Estimates from a network trained on simulations for real and hypothetical materials:

Q: What does ML-HSE06 give for monoclinic Np2AgTl3O6 (space group Cm)?
A: The estimated E_gap is 1.98 eV.

Task: estimate the ML-HSE06 result for a hydrogen interstitial (H_i) in monoclinic zirconium tungstate (space group C2/c) (remark: further charges may be stable).
Answer: E(0/+) - E_VBM 3.82 eV

Q: What does ML-r2SCAN+rVV10 give for amorphous Ge21S25Se31Te23 (remark: a learned potential made the glass)?
A: The formation energy E_f is -0.12 eV/atom.

Q: What does ML-r2SCAN give for the (112) face of orthorhombic Sc2Ba3O6 (space group Cmcm)?
A: The IP is 3.58 eV.

Task: estimate the ML-r2SCAN+rVV10 result for a neutral vacant selenium site (Va_Se) in cubic Sr4TeSe3 (space group P-43m) (Se-rich conditions).
Answer: E_form 4.98 eV

Task: estimate the ML-r2SCAN result for the Cd_Li + Li_Cd antisite pair in tetragonal CdLi2SiTe4 (space group I-42m) (charge: 0).
Answer: formation energy of a pair of neighbouring anti-site defects 0.19 eV

Q: What does ML-r2SCAN give for Y2PS (space group C2/c)?
A: The electron-phonon resistivity at 300 K is 16.1 μΩ-cm.

Task: estimate the ML-r2SCAN+rVV10 with HSE06 band edges result for Bi2Te3 (0001) (R-3m)/TiO2 (110) (P42/mnm).
Answer: valence band offset (film relative to the substrate) 2.53 eV